# Properties predicted by machine learning (not first-principles results)

Calculations on TiCr2Pt9 (space group P4/mmm) with ML-r2SCAN yield a bulk modulus of 245 GPa.